Learned estimates of DFT results for possibly hypothetical materials (not simulated directly).

Calculations on LaBr2Cl (No. 6) with ML-DFT (r2SCAN) yield a clamped-ion permittivity ε∞ computed with the r2SCAN functional of 3.94.